Approximate values from a learned model for possibly hypothetical materials (not first-principles results).

ML-r²SCAN gives an AuRe/a-ZrO2 stack (remark: a learned potential made the glass) an unrelaxed work of adhesion of 0.62 J m⁻².

ML-r²SCAN predicts that a Tc3Ag/a-ZrO2 stack (remark: a learned potential made the glass) has an unrelaxed work of adhesion of 1.24 J m⁻².

ML-r²SCAN gives a crystalline Hf3IrC4/a-Al2O3 stack (remark: a learned potential made the glass) an unrelaxed work of adhesion of 1.55 J m⁻².

ML-r²SCAN gives an IrTa/a-HfO2 stack (remark: a learned potential made the glass) an unrelaxed work of adhesion of 3.47 J m⁻².

ML-r²SCAN predicts that a crystalline NbRe/a-Al2O3 stack (remark: a learned potential made the glass) has an unrelaxed work of adhesion of 2.92 J m⁻².

ML-r²SCAN predicts that a Pd3Co/a-HfO2 stack (remark: a learned potential made the glass) has an unrelaxed work of adhesion of 1.38 J m⁻².

ML-r²SCAN predicts that an Ag3Ta/a-Al2O3 stack (remark: a learned potential made the glass) has an unrelaxed work of adhesion of 0.67 J m⁻².

ML-r²SCAN gives a Co/a-HfO2 stack (remark: a learned potential made the glass) an unrelaxed work of adhesion of 2.06 J m⁻².

ML-r²SCAN gives Al3Be on amorphous HfSiO4 (remark: a learned potential made the glass) an unrelaxed work of adhesion of 1.43 J m⁻².

ML-r²SCAN predicts that crystalline Tc3Mo on amorphous Al2O3 (remark: a learned potential made the glass) has an unrelaxed work of adhesion of 2.08 J m⁻².

ML-r²SCAN predicts that a crystalline Hf3AlN4/a-Al2O3 stack (remark: a learned potential made the glass) has an unrelaxed work of adhesion of 1.60 J m⁻².

ML-r²SCAN gives a crystalline Nb3Hf/a-Al2O3 stack, interfacial oxygen 2 nm⁻² (remark: a learned potential made the glass) an unrelaxed work of adhesion of 2.71 J m⁻².

ML-r²SCAN gives crystalline Nb3Ru on amorphous HfSiO4 (remark: a learned potential made the glass) an unrelaxed work of adhesion of 2.16 J m⁻².

ML-r²SCAN gives a BaZn/a-ZrO2 stack (remark: a learned potential made the glass) an unrelaxed work of adhesion of 2.56 J m⁻².

ML-r²SCAN gives CV on amorphous Al2O3 (remark: a learned potential made the glass) an unrelaxed work of adhesion of 0.98 J m⁻².

ML-r²SCAN predicts that a largely disordered Zr3Ti/a-Al2O3 stack (remark: a learned potential made the glass) has an unrelaxed work of adhesion of 4.24 J m⁻².

ML-r²SCAN predicts that crystalline Ta3YN4 on amorphous HfO2 (remark: a learned potential made the glass) has an unrelaxed work of adhesion of 1.83 J m⁻².

ML-r²SCAN predicts that Sc3Ti on amorphous HfO2 with 7 O/nm² between them (remark: a learned potential made the glass) has an unrelaxed work of adhesion of 3.49 J m⁻².

ML-r²SCAN gives MnSb on amorphous Al2O3 with 2 O/nm² between them (remark: a learned potential made the glass) an unrelaxed work of adhesion of 1.02 J m⁻².

ML-r²SCAN gives a Mo3Lu/a-HfO2 stack, interfacial oxygen 7 nm⁻² (remark: a learned potential made the glass) an unrelaxed work of adhesion of 3.74 J m⁻².

ML-r²SCAN predicts that a Mn3Pd/a-SiO2 stack (remark: a learned potential made the glass) has an unrelaxed work of adhesion of 0.63 J m⁻².

ML-r²SCAN gives a crystalline NbAlN2/a-ZrO2 stack (remark: a learned potential made the glass) an unrelaxed work of adhesion of 3.12 J m⁻².

ML-r²SCAN gives Ti3Re on amorphous HfO2 (remark: a learned potential made the glass) an unrelaxed work of adhesion of 3.78 J m⁻².

ML-r²SCAN predicts that a La/a-ZrO2 stack (remark: a learned potential made the glass) has an unrelaxed work of adhesion of 3.85 J m⁻².

ML-r²SCAN predicts that a Ta3Tc/a-Al2O3 stack, interfacial oxygen 7 nm⁻² (remark: a learned potential made the glass) has an unrelaxed work of adhesion of 2.18 J m⁻².

ML-r²SCAN predicts that a Sb3Si/a-SiO2 stack (remark: a learned potential made the glass) has an unrelaxed work of adhesion of 0.09 J m⁻².

ML-r²SCAN gives a crystalline HfW/a-HfSiO4 stack (remark: a learned potential made the glass) an unrelaxed work of adhesion of 2.94 J m⁻².

ML-r²SCAN predicts that a crystalline Ti3AlC4/a-HfO2 stack (remark: a learned potential made the glass) has an unrelaxed work of adhesion of 3.55 J m⁻².

ML-r²SCAN gives a crystalline Ta3Lu/a-HfO2 stack, interfacial oxygen 2 nm⁻² (remark: a learned potential made the glass) an unrelaxed work of adhesion of 3.72 J m⁻².

ML-r²SCAN predicts that crystalline WZrC2 on amorphous ZrO2 with 7 O/nm² between them (remark: a learned potential made the glass) has an unrelaxed work of adhesion of 2.78 J m⁻².

ML-r²SCAN predicts that CoV on amorphous SiO2 (remark: a learned potential made the glass) has an unrelaxed work of adhesion of 1.54 J m⁻².

ML-r²SCAN predicts that a Mg3Fe/a-ZrO2 stack (remark: a learned potential made the glass) has an unrelaxed work of adhesion of 1.87 J m⁻².